Surrogate-model predictions

## gallium nitride, H diffusing interstitially, 1- charge state
ML-estimated DFT-r2SCAN results
migration barrier: 1.65 eV

## gallium phosphide, Ga-vacancy-assisted migration of Ga-site Ba, 4- charge state
ML-estimated DFT-r2SCAN results
migration barrier: 2.43 eV